Estimates, from a fitted model

Columns: ML-estimated ε_0; ML-estimated thermal conductivity κ [W/(m K)]; ML-estimated formation enthalpy [eV/at.]
Ba₂YTa₀.₇Nb₀.₃La₀.₀₁₆O₆.₀₃₂ is 38.6 2.69 -3.48
LaCo0.9Nb0.1O3 is 24.0 3.29 -2.68
Ba₂NbInHo₀.₀₁₈La₀.₀₁₈O₆.₀₅ is 30.2 3.40 -2.96
Rb₂TeW₃S₁₂ (P31c, No. 159) is 11.8 1.00 -0.66
RbS₃ is 6.8 1.12 -0.63
Zr3BiF15 is 13.0 1.25 -3.57
La₂SiPd₂O₉ is 13.6 2.88 -2.36
I4/mmm K2BaO2 is 17.4 1.92 -1.94
Ce₂Gd₃Ti₇Nb₃O₃₀ is 33.9 1.87 -3.38
Ho₄Si₂Se₃O₇ is 14.2 2.44 -3.13
SrMgAs₂Te₂O₉ is 9.8 1.72 -1.88
LiTaV₂O₈ is 18.0 2.63 -2.59
AuI₃ (gold triiodide) is 8.3 0.71 -0.06
BaYb₂Ge₃O₁₀ is 11.3 2.74 -2.80
Be₀.₁Mg₀.₉O is 10.2 15.3 -3.11
Sr₂BeSi₂O₇ is 7.9 2.68 -3.35
Ba₄SnIr₃Se₁₂ is 16.9 0.61 -1.11
HTaTeO₆ is 19.8 4.87 -1.86
MgHfNb2O8 is 21.9 2.25 -3.20
Cs₂B₄H₂PtC₄O is 6.4 3.01 -0.62
AgTa₀.₄₃Nb₀.₅₇O₃ is 400 1.86 -2.14
Pt₂CoPdO₆ (Cmmm, No. 65) is 11.5 9.0 -0.82
La4PrIn3O12 is 23.7 2.09 -3.06
SrHf₀.₅₅Sn₀.₄₅O₃ is 19.3 3.77 -3.21